According to ML-r²SCAN+U, MgSc2Al2NiO8 [P2/c] (at T = 300 K) has an isotopically pure lattice thermal conductivity of 17.0 W/(m K).
According to ML-r²SCAN, BaZr18AsPbO37 [P-1] (at T = 300 K) has an isotopically pure lattice thermal conductivity of 2.71 W/(m K).
At the ML-r²SCAN+rVV10 level, Ca2BeSb2 [Pn-3] shows a mean lattice thermal conductivity with one isotope of each element at 300 K by the Boltzmann equation in r2SCAN of 2.85 W/(m K).
At the ML-r²SCAN+rVV10 level, MnSe (manganese(II) selenide) [P63/mmc] (at T = 300 K) shows an isotopically pure lattice thermal conductivity of 3.10 W/(m K).
According to ML-r²SCAN, Sr2C2WO9 [Pmm2] (at T = 300 K) has an isotopically pure lattice thermal conductivity of 1.15 W/(m K).
At the ML-r²SCAN level, Mg2InAsN4 [Pmn21] shows a mean lattice thermal conductivity with one isotope of each element at 300 K by the Boltzmann equation in r2SCAN of 41 W/(m K).
At the ML-r²SCAN+rVV10 level, ordered ZnSe0.8Te0.2 [R3m] shows a mean lattice thermal conductivity with one isotope of each element at 300 K by the Boltzmann equation in r2SCAN of 11.8 W/(m K).
At the ML-r²SCAN+rVV10 level, Zn2In2SiS5 [P21] (at T = 300 K) shows an isotopically pure lattice thermal conductivity of 1.07 W/(m K).
According to ML-r²SCAN+U, Fe2Cu3Hg3Ge4O17 [P21] (at T = 300 K) has an isotopically pure lattice thermal conductivity of 1.65 W/(m K).
According to ML-r²SCAN, BiAlO3 [Pcca] (at T = 300 K) has an isotopically pure lattice thermal conductivity of 4.3 W/(m K).
According to ML-r²SCAN, Sc7Al2Ga7O24 [R3] (at T = 300 K) has an isotopically pure lattice thermal conductivity of 6.3 W/(m K).
According to ML-r²SCAN, BaMgZr2Te2O12 [P312] (temperature: 300) has a mean lattice thermal conductivity with one isotope of each element at 300 K by the Boltzmann equation in r2SCAN of 3.5 W/(m K).
According to ML-r²SCAN, MgAl2TiN4 [I-42m] (at T = 300 K) has an isotopically pure lattice thermal conductivity of 90 W/(m K).
According to ML-r²SCAN+U, Rb5NaNiSi2O8 [C2/c] (at 300 K) has an isotopically pure lattice thermal conductivity of 0.86 W/(m K).
At the ML-r²SCAN level, Hf7TeO16 [C2] (temperature: 300) shows a mean lattice thermal conductivity with one isotope of each element at 300 K by the Boltzmann equation in r2SCAN of 5.4 W/(m K).
At the ML-r²SCAN+rVV10 level, K2Cd3Te4 [Pnma] (temperature: 300) shows a mean lattice thermal conductivity with one isotope of each element at 300 K by the Boltzmann equation in r2SCAN of 0.40 W/(m K).
According to ML-r²SCAN+U, PdWF6 [R-3] (at T = 300 K) has an isotopically pure lattice thermal conductivity of 3.7 W/(m K).
According to ML-r²SCAN, ScAl2GaO6 [R-3m] has a mean lattice thermal conductivity with one isotope of each element at 300 K by the Boltzmann equation in r2SCAN of 15.1 W/(m K).
According to ML-r²SCAN, InAl2P3 [Cc] has a mean lattice thermal conductivity with one isotope of each element at 300 K by the Boltzmann equation in r2SCAN of 24.9 W/(m K).
According to ML-r²SCAN, CdZnSeO [P-1] (at T = 300 K) has an isotopically pure lattice thermal conductivity of 3.3 W/(m K).
At the ML-r²SCAN level, Ba4US6 [R-3c] (at 300 K) shows an isotopically pure lattice thermal conductivity of 1.50 W/(m K).
At the ML-r²SCAN level, LaSbO2Se [Cmcm] (at T = 300 K) shows an isotopically pure lattice thermal conductivity of 4.7 W/(m K).
At the ML-r²SCAN+rVV10 level, CdBe2S3 [Cmc21] (temperature: 300) shows a mean lattice thermal conductivity with one isotope of each element at 300 K by the Boltzmann equation in r2SCAN of 12.5 W/(m K).
At the ML-r²SCAN level, Ba3MgSnN4 [P1] (at T = 300 K) shows an isotopically pure lattice thermal conductivity of 1.81 W/(m K).
According to ML-r²SCAN, SrBi2O6 [P-31m] (at T = 300 K) has an isotopically pure lattice thermal conductivity of 5.8 W/(m K).
According to ML-r²SCAN, Nb6CdCu2Pb3F32 [Cc] (at 300 K) has an isotopically pure lattice thermal conductivity of 0.54 W/(m K).
At the ML-r²SCAN level, Zn3MoN4 [Pmn21] shows a mean lattice thermal conductivity with one isotope of each element at 300 K by the Boltzmann equation in r2SCAN of 34 W/(m K).
At the ML-r²SCAN+rVV10 level, HgGaBSe4 [I-4] (temperature: 300) shows a mean lattice thermal conductivity with one isotope of each element at 300 K by the Boltzmann equation in r2SCAN of 2.24 W/(m K).
At the ML-r²SCAN level, CuF3 (copper trifluoride) [R-3c] (at T = 300 K) shows an isotopically pure lattice thermal conductivity of 17.3 W/(m K).
At the ML-r²SCAN level, YBiS4 [P21/c] (at 300 K) shows an isotopically pure lattice thermal conductivity of 1.34 W/(m K).
At the ML-r²SCAN level, SrFeVO5 [C2/c] (temperature: 300) shows a mean lattice thermal conductivity with one isotope of each element at 300 K by the Boltzmann equation in r2SCAN of 2.65 W/(m K).
According to ML-r²SCAN, MgNb3As3O16 [P-1] (at 300 K) has an isotopically pure lattice thermal conductivity of 4.8 W/(m K).